# Neural-network predictions for possibly hypothetical materials

According to ML-r2SCAN with hybrid band edges, a-Y0.6Al0.4O1.5/InGaAs2 (remark: a learned potential made the glass; this method failed a lab check) has an electron barrier height of 2.86 eV.
At the ML-r2SCAN with hybrid band edges level, a-AlO1.09N0.27/SiGe (remark: a learned potential made the glass; this method failed a lab check) shows an electron barrier height of 1.78 eV.
According to ML-r2SCAN with hybrid band edges, a-Si3Sc4/ML MoS2 (remark: a learned potential made the glass; this method failed a lab check) has an electron barrier height of 1.73 eV.
At the ML-r2SCAN with hybrid band edges level, a-Y0.6P0.4O1.9/4H-SiC (remark: a learned potential made the glass; this method failed a lab check) shows an electron barrier height of 2.06 eV.
At the ML-r2SCAN with hybrid band edges level, a-Hf0.9Ca0.1Se1.9/Si (remark: a learned potential made the glass; this method failed a lab check) shows an electron barrier height of 0.98 eV.
According to ML-r2SCAN with hybrid band edges, a-ZnZrO3/GaN (remark: a learned potential made the glass; this method failed a lab check) has an electron barrier height of 0.98 eV.
At the ML-r2SCAN with hybrid band edges level, a-Mg2Ta2O7/GaN (remark: a learned potential made the glass; this method failed a lab check) shows an electron barrier height of 1.67 eV.
At the ML-r2SCAN with hybrid band edges level, amorphous B0.9Al0.1O1.5 on monolayer WS2 (remark: a learned potential made the glass; this method failed a lab check) shows an electron barrier height of 3.17 eV.